Estimated by a model fitted to DFT

{"compound": "FeNi(101) grown on ScSi(111)", "method": "estimated r²SCAN+rVV10", "ideal work of separation [J/m^2]": 3.26}
{"compound": "Ca(001) on PbWO4(001)", "method": "estimated r²SCAN+rVV10", "remark": "this method failed a lab check: a work of adhesion's change between two substrates", "ideal work of separation [J/m^2]": 1.47}
{"compound": "Ni2B(101) grown on Zr2Si(101)", "method": "estimated r²SCAN+rVV10", "ideal work of separation [J/m^2]": 4.16}
{"compound": "F-43m CdS(111)A on R-3m UO2F2(0001)", "method": "estimated r²SCAN+rVV10", "ideal work of separation [J/m^2]": 0.31}
{"compound": "Zr(0001) on TiSi-terminated Ti5Si3(10−11)", "method": "estimated r²SCAN+rVV10", "remark": "this method has passed no lab check, and failed one on pairs that react", "ideal work of separation [J/m^2]": 3.52}
{"compound": "P63/mmc Ta2GaC(0001) on P2/c YTaO4(010)", "method": "estimated r²SCAN+rVV10", "remark": "this method failed a lab check: work of separation", "ideal work of separation [J/m^2]": 1.57}
{"compound": "Pd(110) grown on NiSi(001)", "method": "estimated r²SCAN+rVV10", "ideal work of separation [J/m^2]": 4.49}
{"compound": "I4/mcm Co2B(101) on Fddd Sc2Te3(001)", "method": "estimated r²SCAN+rVV10", "remark": "this method failed a lab check: work of separation", "ideal work of separation [J/m^2]": 1.41}
{"compound": "V3Si(111) grown on CaO(100)", "method": "estimated r²SCAN+rVV10", "remark": "this method failed a lab check: work of separation", "ideal work of separation [J/m^2]": 1.78}
{"compound": "CuZn(110) on BaSO4(100) (baryte structure)", "method": "estimated r²SCAN+rVV10", "remark": "this method failed a lab check: a work of adhesion's change between two substrates", "ideal work of separation [J/m^2]": 0.51}
{"compound": "Na(110) grown on SrSnO3(001)", "method": "estimated r²SCAN+rVV10", "remark": "this method failed a lab check: work of separation", "ideal work of separation [J/m^2]": 1.43}
{"compound": "NiB(010) grown on LuTaO4(010)", "method": "estimated r²SCAN+rVV10", "remark": "this method failed a lab check: work of separation", "ideal work of separation [J/m^2]": 0.52}
{"compound": "BaZrO3(110) grown on PtGeSe(010)", "method": "estimated r²SCAN+rVV10", "ideal work of separation [J/m^2]": 0.53}
{"compound": "P-3m1 Ta2C(0001) on Imm2 SrSi6N8(010)", "method": "estimated r²SCAN+rVV10", "remark": "this method failed a lab check: work of separation", "ideal work of separation [J/m^2]": 3.34}
{"compound": "LiTl(110) grown on Mo2C(010)", "method": "estimated r²SCAN+rVV10", "ideal work of separation [J/m^2]": 2.4}
{"compound": "Th(100) grown on Nb3Pt(100)", "method": "estimated r²SCAN+rVV10", "ideal work of separation [J/m^2]": 3.35}
{"compound": "La(111) on AlN(11−20)", "method": "estimated r²SCAN+rVV10", "remark": "this method failed its lab check", "ideal work of separation [J/m^2]": 2.09}
{"compound": "C2/m CuAl(11-2) on Fd-3m Ti2C(110)", "method": "estimated r²SCAN+rVV10", "ideal work of separation [J/m^2]": 4.04}
{"compound": "Pd3Sn(111) grown on ilmenite-type CaSnO3(0001)", "method": "estimated r²SCAN+rVV10", "remark": "this method failed a lab check: work of separation", "ideal work of separation [J/m^2]": 0.75}
{"compound": "Cmc21 MoP2(111) on P-3m1 PtSe2(0001)", "method": "estimated r²SCAN+rVV10", "ideal work of separation [J/m^2]": 0.59}
{"compound": "MoSi2(001) grown on CsHgF3(110)", "method": "estimated r²SCAN+rVV10", "remark": "this method failed a lab check: work of separation", "ideal work of separation [J/m^2]": 2.58}
{"compound": "P(010) grown on Sm2O2S(0001)", "method": "estimated r²SCAN+rVV10", "ideal work of separation [J/m^2]": 0.35}
{"compound": "Pd3S(001) grown on MnIr(101)", "method": "estimated r²SCAN+rVV10", "ideal work of separation [J/m^2]": 3.08}
{"compound": "YAg(100) grown on Hf2N2S(0001)", "method": "estimated r²SCAN+rVV10", "remark": "this method failed a lab check: work of separation", "ideal work of separation [J/m^2]": 2.49}